According to ML-r2SCAN+rVV10 with HSE06 band edges, the AgBr (100) (Fm-3m)/ZnGa2O4 (100) (Fd-3m) interface has a valence band offset ΔE_v (positive if lower in ZnGa2O4) of 2.3 eV.